Machine-learning estimates, not calculations

hexagonal PtSn(10-11) on top of orthorhombic Ag2GeS3(100) by surrogate r2SCAN+rVV10 (remark: this method failed a lab check: work of separation) => separation work 1.11 J/m²
tetragonal Cr5B3(001) on top of CsCl-type TiRe(111) by surrogate r2SCAN+rVV10 => separation work 5.78 J/m²
cubic FeCo(110) on top of orthorhombic SnS(100) by surrogate r2SCAN+rVV10 (remark: this method failed a lab check: work of separation) => separation work 1.69 J/m²
tetragonal Sm2O2Te(102) on top of trigonal CaZn2P2(10-11) by surrogate r2SCAN+rVV10 => separation work 0.86 J/m²
CrSi2-type TaGe2(10-11) on top of hexagonal MoP(10-11) by surrogate r2SCAN+rVV10 => separation work 2.96 J/m²
monoclinic As2Te3(201) on top of rhombohedral SbI3(10-11) by surrogate r2SCAN+rVV10 => separation work 0.19 J/m²
InSe(0001) [P6_3/mmc] on top of orthorhombic TaVO5(100) by surrogate r2SCAN+rVV10 => separation work 0.15 J/m²
cubic KCl(100) on top of orthorhombic BaI2(001) by surrogate r2SCAN+rVV10 => separation work 0.29 J/m²
tetragonal Mo5Si3(100) on top of tetragonal BaS3(001) by surrogate r2SCAN+rVV10 (remark: this method failed a lab check: work of separation) => separation work 2.58 J/m²
CaCu5-type ThIr5(0001) on top of L12 NbRh3(100) by surrogate r2SCAN+rVV10 => separation work 5.72 J/m²
orthorhombic CaAg(010) on top of orthorhombic TlF(100) by surrogate r2SCAN+rVV10 (remark: this method failed a lab check: work of separation) => separation work 0.57 J/m²
NaCl-type TmN(100) on top of tetragonal AcOCl(001) by surrogate r2SCAN+rVV10 => separation work 0.37 J/m²